{"compound": "tetragonal Sc₅SnSb₄", "space_group": "I4/m", "method": "ML-r²SCAN+rVV10", "lowest unscreened intraband plasma energy over electric-field directions [eV]": 2.81}
{"compound": "trigonal Sr₆Ta₃Al₃V₈Ni", "space_group": "P-3m1", "method": "ML-r²SCAN", "lowest unscreened intraband plasma energy over electric-field directions [eV]": 0.84}
{"compound": "hexagonal Zr₃Cu₃Al₂", "space_group": "P6₃/mcm", "method": "ML-r²SCAN", "lowest unscreened intraband plasma energy over electric-field directions [eV]": 2.17}
{"compound": "orthorhombic Sc₅RuGa₂", "space_group": "Pbam", "method": "ML-r²SCAN", "lowest unscreened intraband plasma energy over electric-field directions [eV]": 1.92}
{"compound": "orthorhombic LaZn", "space_group": "Immm", "method": "ML-r²SCAN", "lowest unscreened intraband plasma energy over electric-field directions [eV]": 3.79}
{"compound": "orthorhombic La₂In₃Ge", "space_group": "Fmmm", "method": "ML-r²SCAN", "lowest unscreened intraband plasma energy over electric-field directions [eV]": 2.79}
{"compound": "Sr2Au2Zn3", "space_group": "C2/m", "method": "ML-r²SCAN", "lowest unscreened intraband plasma energy over electric-field directions [eV]": 3.47}
{"compound": "monoclinic O₂Au₂Al", "space_group": "C2/m", "method": "ML-r²SCAN", "lowest unscreened intraband plasma energy over electric-field directions [eV]": 1.31}